Estimated by a model fitted to DFT

formula	space group	system	method	remark	result
monoclinic HfO2	P21/c	Fe on Hf's site next to Lu on Hf's site	surrogate HSE06	-	fixed-charge binding energy (q = 0) 0.4 eV
wurtzite GaN	P63mc	missing N atom paired with a Li interstitial	ML-predicted HSE06	-	fixed-charge binding energy for v_N(+1) + Li_i(+1) → v_N–Li_i(+2) -0.19 eV
zinc-blende GaAs	-	C_As-Na_i pair	surrogate HSE06	-	complex binding energy, C_As(-1) + Na_i(+1) → C_As–Na_i(0) 0.25 eV
bulk 2H-WSe2	-	Au in interstitial configuration [-1]	ML-estimated r2SCAN	-	kinetic barrier to long-range diffusion 1.24 eV
litharge-type SnO	-	interstitial C beside a Zn_Sn substitution	estimated HSE06	-	neutral complex dissociation energy 2.02 eV
wurtzite ZnO	-	P_O + V_O complex in charge state +1	ML-r2SCAN	-	diffusion barrier 1.73 eV
diamond cubic Si	Fd-3m	Cu_i interstitial paired with an extra, interstitial iron atom	ML-predicted HSE06	-	neutral binding energy 0.42 eV
α-quartz SiO2	-	Zr_Si-Fe_i pair	estimated HSE06	-	binding energy (positive if they attract) (Zr_Si(0) + Fe_i(0) → Zr_Si–Fe_i(0)) 0.5 eV
diamond-cubic Ge	Fd-3m	Sb-on-Ge substitution in the first coordination shell of a single Nb atom replacing Ge	estimated HSE06	-	Fermi-level-dependent binding energy at mid-gap -0.03 eV
InGaAs2	P-4m2	H migration by the interstitial mechanism, ordered zinc-blende, charge -1	ML-predicted r2SCAN	-	kinetic barrier to long-range diffusion 0.72 eV
β-Si3N4	P63/m	first-neighbour pair formed by Sn substituting for Si and the P_Si substitutional defect	ML-HSE06	-	binding energy (positive if they attract) (between neutral defects) 0.45 eV
Si2N2O	Cmc21	1NN complex of substitutional Se on the N site with In at a site normally held by Si	ML-predicted HSE06	shallow levels aren't counted	E(+1/0) − E_VBM 0.4 eV
cuprite Cu2O	-	substitutional Si on the Cu site with the Na_i defect as its nearest neighbour	ML-estimated HSE06	-	binding energy (positive if they attract) (Si_Cu(0) + Na_i(+1) → Si_Cu–Na_i(+1)) 0.11 eV
zinc-blende GaSb	F-43m	one Zn atom in place of a host Ga atom in the first coordination shell of the Ca-on-Ga substitution	ML-HSE06	shallow levels aren't counted	-1/-2 level, VBM-referenced 0.21 eV
HfZrO4	Pc	interstitial I atom in the +3 charge state, ordered ferroelectric	ML-predicted r2SCAN	-	hopping barrier for long-range diffusion 1.61 eV
zinc-blende ZnTe	-	mobile interstitial Al carrying total charge 0	ML-HSE06	-	migration energy 0.98 eV
zinc-blende GaP	-	Cu_i defect directly beside the Ta_Ga substitutional defect	ML-estimated HSE06	shallow levels aren't counted	transition level below conduction band (+3/+2) 1.83 eV
cubic diamond (C)	-	As atom occupying a C site next to a N_i interstitial	surrogate HSE06	-	fixed-charge binding energy (q = +1) 0.01 eV
bixbyite In2O3	-	1NN complex of a vacant O site with an interstitial C atom	ML-predicted HSE06	-	complex binding energy for total charge +6 -2.34 eV
zircon, ZrSiO4	-	complex of In substituting for Si and substitutional Al on the Si site at nearest-neighbour separation	ML-HSE06	-	E_B (neutral) 0.52 eV
β-Ga2O3	C2/m	C on Ga's site next to interstitial Ga	estimated HSE06	-	energy lowering upon pairing, C_Ga(+1) + Ga_i(+3) → C_Ga–Ga_i(+4) 0.53 eV
bulk hexagonal BN	-	first-neighbour pair formed by the Ga-on-N substitution and an extra Fe atom between lattice sites	estimated HSE06	shallow levels aren't counted	-1/-2 charge-state transition energy above the VBM 5.49 eV
theta-Al2O3	-	first-neighbour pair formed by the Fe_i defect and Cl on the O sublattice	surrogate HSE06	shallow levels aren't counted	E(+2/+1) − E_VBM 3.63 eV
LiTaO3	R3c	Co in interstitial configuration with charge +1, rhombohedral	ML-r2SCAN	-	long-range migration barrier 1.18 eV